Machine-learning estimates for known or invented materials (not first-principles results)

When a neutral N vacancy in Th2N2Te (P-3m1) (N-rich) is calculated with ML-r2SCAN, the defect formation enthalpy ΔHf is 3.85 eV. When a neutral Zn vacancy in Li2Zn3 (Cmcm) (Zn-rich) is calculated with ML-r2SCAN, the defect formation enthalpy ΔHf is 0.68 eV. When a neutral Ba vacancy in Ba2WO5 (Pnma) (Ba-rich) is calculated with ML-r2SCAN, the defect formation enthalpy ΔHf is 8.81 eV. We ran ML-r2SCAN on a neutral Pt vacancy in La2PtTl (P3m1) (Pt-rich) and found that its defect formation enthalpy ΔHf is 2.65 eV. When a neutral Pt vacancy in Pt3S4 (R-3m) (Pt-rich) is calculated with ML-r2SCAN, the defect formation enthalpy ΔHf is 1.84 eV. When a neutral Ga vacancy in GaAs (F-43m) (Ga-rich) is calculated with ML-r2SCAN, the defect formation enthalpy ΔHf is 3.64 eV. We ran ML-r2SCAN on a neutral O vacancy in SnNb2O6 (Pnma) (O-rich) and found that its defect formation enthalpy ΔHf is 4.99 eV. When a neutral Cd vacancy in wurtzite-stannite Cu2CdSiS4 (Cd-rich) is calculated with ML-r2SCAN, the defect formation enthalpy ΔHf is 1.95 eV. We ran ML-r2SCAN on a neutral Pt vacancy in Sb2TePt5Se (Cm) (Pt-rich) and found that its defect formation enthalpy ΔHf is 0.58 eV. We ran ML-r2SCAN on a neutral Zr vacancy in ZrRhPdAu (Pmmm) (Zr-rich) and found that its defect formation enthalpy ΔHf is 3.29 eV. When a neutral Se vacancy in ZnInPSe (R3m) (Se-rich) is calculated with ML-r2SCAN+rVV10, the defect formation enthalpy ΔHf is 3.32 eV. When a neutral Ba vacancy in KBa3Cu8 (P3m1) (Ba-rich) is calculated with ML-r2SCAN, the defect formation enthalpy ΔHf is 0.89 eV.